Properties predicted by machine learning:

AgMg₂AlSe₄ (silver magnesium aluminum selenide) (I4̄2m, #121); ML-r2SCAN+rVV10; vibrational Helmholtz free energy at 1000 K -404 meV per atom